Machine-learning estimates, not calculations

Within ML-r2SCAN+rVV10, La(111) on NiSi(111) (MnP structure) (remark: this method has passed no lab check, and failed one on pairs that react) is found to have a work of separation W_sep of 3.02 J m-2.
TiAl(101) on NbSi2(11−21) (C40 structure) was studied in ML-r2SCAN+rVV10 (remark: this method has passed no lab check, and failed one on pairs that react), where its work of separation W_sep equals 3.58 J m-2.
Na2PtO2 (011) [Immm] on a germanium dioxide (110) [P42/mnm] substrate was studied in ML-r2SCAN+rVV10, where its work of separation W_sep equals 0.95 J m-2.
Within ML-r2SCAN+rVV10, titanium disilicide (001) [Fddd] on a beryllium silicon nitride (100) [Pna21] substrate (remark: this method failed a lab check: work of separation) is found to have a work of separation W_sep of 2.68 J m-2.
Within ML-r2SCAN+rVV10, YPt3 (111) [Pm-3m] on a BaNb4O6 (001) [P4/mmm] substrate is found to have a work of separation W_sep of 1.81 J m-2.
Within ML-r2SCAN+rVV10, PrMg2 (100) [Fd-3m] on an indium (101) [I4/mmm] substrate is found to have a work of separation W_sep of 1.89 J m-2.
niobium gallium carbide (0001) [P63/mmc] on a potassium antimonide (0001) [P63/mmc] substrate was studied in ML-r2SCAN+rVV10 (remark: this method failed a lab check: work of separation), where its work of separation W_sep equals 1.49 J m-2.
Within ML-r2SCAN+rVV10, tantalum (110) on a scheelite-structured calcium molybdate (001) substrate (remark: this method failed a lab check: a work of adhesion's change between two substrates) is found to have a work of separation W_sep of 2.26 J m-2.
Within ML-r2SCAN+rVV10, tantalum diantimonide (10-1) [C2/m] on a lithium cyanamide (101) [I4/mmm] substrate (remark: this method failed a lab check: work of separation) is found to have a work of separation W_sep of 0.38 J m-2.
Within ML-r2SCAN+rVV10, titanium nickel tin (100) [F-43m] on a Cu2ZnGeTe4 (001) [I-4] substrate is found to have a work of separation W_sep of 2.54 J m-2.
zirconia (001) [P42/nmc] on a calcium stannate (0001) [R-3] substrate was studied in ML-r2SCAN+rVV10, where its work of separation W_sep equals 0.72 J m-2.
zirconium disilicide (010) [Cmcm] on a titanium aluminide (001) [P4/mmm] substrate was studied in ML-r2SCAN+rVV10, where its work of separation W_sep equals 5.15 J m-2.
Within ML-r2SCAN+rVV10, SrSn (010) [Cmcm] on a V3Sb (110) [Pm-3n] substrate is found to have a work of separation W_sep of 1.89 J m-2.
Within ML-r2SCAN+rVV10, Pnma Ca2Si(001) on Fd-3m Ca2Ta2O7(100) is found to have a work of separation W_sep of 1.81 J m-2.
Within ML-r2SCAN+rVV10, dimolybdenum nitride (001) [I41/amd] on a ruthenium (0001) [P63/mmc] substrate is found to have a work of separation W_sep of 4.2 J m-2.
Within ML-r2SCAN+rVV10, I4/mmm In(101) on Cmcm HfSi2(001) is found to have a work of separation W_sep of 1.43 J m-2.
Within ML-r2SCAN+rVV10, Ge4As2Te7 (0001) [R-3m] on a thallium hexachloroplatinate (111) [Fm-3m] substrate is found to have a work of separation W_sep of 0.37 J m-2.
Within ML-r2SCAN+rVV10, SnSb2Te4 (0001) [R-3m] on a potassium triselenide (110) [Cmc21] substrate is found to have a work of separation W_sep of 0.25 J m-2.
Within ML-r2SCAN+rVV10, tantalum diboride (10-11) [P6/mmm] on a LiPd (10-11) [P-6m2] substrate is found to have a work of separation W_sep of 2.5 J m-2.
tantalum monoboride (010) [Cmcm] on a FeNi (100) [P4/mmm] substrate was studied in ML-r2SCAN+rVV10, where its work of separation W_sep equals 4.6 J m-2.
tantalum ditelluride (20-1) [C2/m] on a rubidium azide (100) [I4/mcm] substrate was studied in ML-r2SCAN+rVV10 (remark: this method failed a lab check: work of separation), where its work of separation W_sep equals 0.27 J m-2.
nickel nitride (10-11) [P6322] on a trinickel diselenide (10-11) [R32] substrate was studied in ML-r2SCAN+rVV10, where its work of separation W_sep equals 2.48 J m-2.
Within ML-r2SCAN+rVV10, magnesium orthosilicate (100) [Pnma] on a SrCaSi (100) [Pnma] substrate is found to have a work of separation W_sep of 1.3 J m-2.
Within ML-r2SCAN+rVV10, nickel (111) on a scheelite-structured calcium tungstate (001) substrate (remark: this method failed a lab check: a work of adhesion's change between two substrates) is found to have a work of separation W_sep of 0.92 J m-2.